# Values estimated by a neural network (not first-principles results)

With ML-r2SCAN meta-GGA, we obtain for CeZn2 (Fd-3m) a unscreened plasma energy of free electrons of 3.48 eV. Calculations on AsO24Sr9V5 (P2_1/c) with ML-r2SCAN meta-GGA yield a hole Frohlich coupling of 13.7. Calculations on CeCuZn7Co15S32 (R3m) (at 300 K) with ML-r2SCAN+rVV10 yield a lattice thermal conductivity of 14.5 W/(m K). Calculations on HfO6Si2 (C2/c) with ML-r2SCAN meta-GGA yield a widest phonon gap of 87 cm-1. With ML-r2SCAN meta-GGA, we obtain for KO2Sc (R-3m) an electron mass (along c) of 1.03 m_e. With ML-r2SCAN shifted to the HSE06 gap, we obtain for germanium disulfide (I-42d) a birefringence at long wavelengths of 0.045. Calculations on C8Sb8TeTi12 (R3m) with ML-r2SCAN meta-GGA yield a density of 6.12 g/cm³. With ML-r2SCAN meta-GGA, we obtain for As3BeGaGe9 (P2_1) a largest longitudinal g of 14 mV m/N. With ML-r2SCAN meta-GGA, we obtain for FeGa2Te4 (Cmc2_1) a zero point energy of 23.8 meV/atom. Calculations on GeK8S16Zn11 (C2) (T/K = 300) with ML-r2SCAN meta-GGA yield a four phonon percent of heat carrying phonons scattering of 16.9. With ML-r2SCAN with HSE06 band edges, we obtain for the PdSn4/CdTe(001) contact (remark: this method failed a lab check) a hole barrier of 0.95 eV. With ML-r2SCAN meta-GGA, we obtain for Ca2Ta2Ti2MoO14 (P-1) a distance to the next valence band of 0.012 eV.